Q: What does ML-r2SCAN+rVV10 with HSE06 band edges give for Fm3̄m Ag(100) on a P6₃/mmc YCuO₂(112̄0) substrate (remark: this method failed a lab check)?
A: The electron barrier is 2.2 eV.

Q: What does ML-r2SCAN give for Sn₂Al₃F₁₇ in C2/m?
A: The energy of formation is -3.3 eV per atom.

Q: What does ML-r2SCAN give for CuAgNb₆ in Pm3̄?
A: The shear modulus is 57 GPa.

Task: estimate the ML-r2SCAN result for the amorphous SiO₂/HfO₂ interface modified by an oxide layer of 75 at.% C and 25 at.% La on a cation basis (remark: a learned potential made the glass; this method failed a lab check; the HfO2 is largely crystalline).
Answer: threshold shift -0.66 V